crystal, symmetry, case, theory, remark, result
SrPa2Se6(2-1-12), P-31m, from the bulk band edges, ML-hybrid DFT (HSE06), -, ionization potential (IP) 6.38 eV
Sr2Sn3O8, C2/m, -, ML-hybrid DFT (HSE06), -, predicted band gap 4.07 eV
Ca2Al2Hf2O9, Pbcn, "Ti-on-Ca substitution, defect formation energy minimized over growth conditions", ML-r2SCAN with HSE06 band edges, further charges may be stable, formation energy (E_F = E_g/2) 0.21 eV
single-layer ZrNCl supported on AuIn2(111), -, -, ML-r2SCAN+rVV10, -, unrelaxed work of separation W_sep 0.29 J m⁻²
melt-quenched amorphous Zr0.43Bi0.43Ti0.14O1.785, -, -, ML-r2SCAN+rVV10, a learned potential made the glass, per-atom formation energy -2.69 eV atom⁻¹
Ba4Sc3Mn2Al3N10, P-1, -, ML-DFT (r2SCAN), -, ε_s 19.8
CdSnAsP(001), I2_12_12_1, from the bulk band edges, ML-DFT (r2SCAN), -, ionization potential (IP) 5.12 eV
EuLaO3, Pnma, -, ML-DFT (r2SCAN), -, electron effective mass 17.2 m_e
melt-quenched amorphous Nb0.95Hf0.05O2.475, -, -, ML-DFT (r2SCAN), a learned potential made the glass, static dielectric constant ε_0 23.9
P in hcp Co at 500 K, -, -, ML-DFT (r2SCAN), -, Gibbs free energy of grain boundary segregation -0.82 eV
melt-quenched amorphous Hf0.53W0.47O2.47, -, -, ML-r2SCAN+rVV10, a learned potential made the glass, per-atom formation energy -2.91 eV atom⁻¹
Hf3CrGa15P4Rh5, Cm, -, ML-DFT (r2SCAN), -, predicted band gap 0.00 eV